Surrogate-model predictions

According to ML-predicted HSE, N incorporated on the O sublattice complexed with As incorporated on the O sublattice (N_O–As_O) in monoclinic HfO2 has a binding energy (positive if they attract) (As_O(-1) + N_O(-1) → As_O–N_O(-2)) of -0.14 eV.
At the ML-estimated HSE level, Lu incorporated on the C sublattice complexed with As incorporated on the C sublattice (Lu_C–As_C) in 4H-SiC (P63mc) shows a binding energy (positive if they attract) (As_C(+1) + Lu_C(-1) → As_C–Lu_C(0)) of 0.38 eV.
According to ML-HSE, Se incorporated on the S sublattice complexed with Fe incorporated on the Mo sublattice (Se_S–Fe_Mo) in molybdenite (MoS2) (P63/mmc) has a binding energy (positive if they attract) (between neutral defects) of -0.05 eV.
According to estimated HSE, Al on Hf's site next to Mg on Zr's site in HfZrO4 (Pc) (an ordered alloy) has a binding energy (positive if they attract) (between neutral defects) of 1.33 eV.
According to estimated HSE, Cu in an interstitial position complexed with Zn incorporated on the Ga sublattice (Cu_i–Zn_Ga) in zinc blende GaAs (F-43m) has a binding energy (positive if they attract) (Fermi level at mid-gap) of 0.51 eV.
According to ML-predicted HSE, C on Al's site next to interstitial Co in wurtzite AlN (P63mc) has a binding energy (positive if they attract) (C_Al(-1) + Co_i(0) → C_Al–Co_i(-1)) of 3.34 eV.
According to surrogate HSE, interstitial H next to interstitial Na in monoclinic ZrO2 (P21/c) has a binding energy (positive if they attract) (H_i(+1) + Na_i(+1) → H_i–Na_i(+2)) of -0.04 eV.
According to surrogate HSE, Li incorporated on the Al sublattice complexed with Ga incorporated on the Al sublattice (Li_Al–Ga_Al) in corundum (Al2O3) has a binding energy (positive if they attract) (between neutral defects) of 0.09 eV.
At the ML-HSE level, Ni in an interstitial position complexed with Co in an interstitial position (Ni_i–Co_i) in diamond cubic Si (Fd-3m) shows a binding energy (positive if they attract) (Co_i(+1) + Ni_i(0) → Co_i–Ni_i(+1)) of 0.11 eV.
According to ML-estimated HSE, Mn in an interstitial position complexed with Cu in an interstitial position (Mn_i–Cu_i) in hexagonal BN has a binding energy (positive if they attract) (Cu_i(0) + Mn_i(0) → Cu_i–Mn_i(0)) of 2.08 eV.
At the ML-predicted HSE level, P incorporated on the Si sublattice complexed with Na incorporated on the Si sublattice (P_Si–Na_Si) in sinoite (Si2N2O) shows a binding energy (positive if they attract) (Na_Si(0) + P_Si(+1) → Na_Si–P_Si(+1)) of 1.03 eV.
According to ML-estimated HSE, K in an interstitial position complexed with C incorporated on the N sublattice (K_i–C_N) in hexagonal GaN has a binding energy (positive if they attract) (C_N(0) + K_i(+1) → C_N–K_i(+1)) of 0.26 eV.
According to ML-estimated HSE, Mo incorporated on the In sublattice complexed with As incorporated on the P sublattice (Mo_In–As_P) in zinc blende InP has a binding energy (positive if they attract) (As_P(0) + Mo_In(+1) → As_P–Mo_In(+1)) of 0.27 eV.
At the ML-HSE level, Ni in an interstitial position complexed with Cr in an interstitial position (Ni_i–Cr_i) in cubic diamond (C) shows a binding energy (positive if they attract) (Fermi level at mid-gap) of 1.71 eV.
According to ML-estimated HSE, substitutional Si complexed with substitutional Br (Si_Ge–Br_Ge) in diamond-cubic Ge has a binding energy (positive if they attract) (Br_Ge(0) + Si_Ge(0) → Br_Ge–Si_Ge(0)) of 0.19 eV.
According to ML-HSE, Fe on Si's site next to Hf on Si's site in α-quartz SiO2 (P3221) has a binding energy (positive if they attract) (Fermi level at the valence band's top) of 0.31 eV.
According to ML-estimated HSE, Ca incorporated on the W sublattice complexed with Be incorporated on the W sublattice (Ca_W–Be_W) in 2H-WS2 has a binding energy (positive if they attract) (Be_W(-1) + Ca_W(-2) → Be_W–Ca_W(-3)) of 0.29 eV.
According to ML-predicted HSE, Na in an interstitial position complexed with B incorporated on the Ge sublattice (Na_i–B_Ge) in zinc blende Si0.5Ge0.5 (ordered mixed crystal) has a binding energy (positive if they attract) (B_Ge(-1) + Na_i(+1) → B_Ge–Na_i(0)) of 0.29 eV.
According to ML-predicted HSE, La incorporated on the Ga sublattice complexed with Hf incorporated on the Ga sublattice (La_Ga–Hf_Ga) in beta-Ga2O3 (C2/m) has a binding energy (positive if they attract) (between neutral defects) of 0.1 eV.
At the ML-predicted HSE level, Cd incorporated on the Sn sublattice complexed with Al incorporated on the Sn sublattice (Cd_Sn–Al_Sn) in rutile SnO2 shows a binding energy (positive if they attract) (Al_Sn(0) + Cd_Sn(+1) → Al_Sn–Cd_Sn(+1)) of 0.94 eV.
According to ML-predicted HSE, Sn incorporated on the In sublattice complexed with Cl incorporated on the O sublattice (Sn_In–Cl_O) in c-In2O3 has a binding energy (positive if they attract) (between neutral defects) of -0.67 eV.
According to estimated HSE, N incorporated on the O sublattice complexed with F incorporated on the O sublattice (N_O–F_O) in wurtzite ZnO has a binding energy (positive if they attract) (Fermi level at mid-gap) of 0.45 eV.
According to ML-predicted HSE, F in an interstitial position complexed with Ga incorporated on the Al sublattice (F_i–Ga_Al) in zinc blende AlAs has a binding energy (positive if they attract) (Ga_Al(0) + F_i(+1) → Ga_Al–F_i(+1)) of -0.01 eV.